Estimated by a model fitted to DFT

Imm2 Cu2GeTe3(010) on R-3m RbSmO2(0001); estimated r2SCAN+rVV10 (remark: this method failed a lab check: work of separation); interfacial work of separation 0.39 J/m²